crystal & symmetry & theory & plasma energy [eV] \\
\hline
Y$_{4}$Ga$_{2}$O & P2$_{1}$/m & ML-DFT-r2SCAN & 1.62 \\
Ca$_{2}$HfSc$_{2}$Zn$_{2}$InO$_{12}$ & P2$_{1}$/c & ML-DFT-r2SCAN & 0.97 \\
TiPd$_{4}$Zn$_{2}$Sn & P4/mmm & ML-DFT-r2SCAN & 4.57 \\
Zr$_{5}$Te & P$\bar{6}$2m & ML-DFT-r2SCAN & 2.94 \\
Ti4C2AsCd & P-6m2 & ML-DFT-r2SCAN & 3.23 \\
Cu$_{6}$Zr$_{3}$Ag & P2$_{1}$/m & ML-DFT-r2SCAN & 2.65 \\
Ca$_{13}$Sc$_{14}$Rh$_{13}$ & Pm & ML-DFT-r2SCAN & 1.74 \\
YbNi$_{2}$Si$_{2}$ & I4/mmm & ML-DFT-r2SCAN & 4.35 \\
MgRh2Ge2 & P21/m & ML-DFT-r2SCAN & 3.74 \\
PrCr2B6 & Immm & ML-DFT-r2SCAN & 3.04 \\
SrCu$_{5}$P$_{2}$ & Immm & ML-DFT-r2SCAN & 4.39 \\
MnNbAg$_{7}$Au$_{2}$ & C2/m & ML-DFT-r2SCAN & 3.68 \\